Output of a DFT surrogate for materials that may not exist (not calculations):

ML-r2SCAN run on BaMgN4Ti2 (P4mm, no. 99) finished: hole effective mass along c = 2.97 m_0